TiNbMo [Fmm2] | ML-r²SCAN | mean sound velocity vm: 2.76 km/s
SrBaTe₂ [R-3m, #166], evaluated at temperature T = 300 K | ML-r2SCAN+rVV10 | lattice heat conductivity: 6.5 W/m·K
Ca2TiO4 [P4322] | ML-r²SCAN | largest shear piezoelectric strain coefficient: 0.70 pC/N
Cu₄Pd₃Pt [R-3m, #166] | ML-r²SCAN | ħω_p (max): 5.88 eV
YMg3As8 [P3m1] | ML-r²SCAN | A^U: 0.45
La12Mg2Co3Ge3C2 [P4/mmm] | ML-r²SCAN | lightness in the CIE L*a*b* color space: 76.3
La2Fe3AuGe4 [P-4m2] | ML-r²SCAN | reflectance at 650 nm: 50.0 %
MnCd₇F₁₆ [Amm2, #38] | ML-r²SCAN | Poisson's ratio (μ): 0.370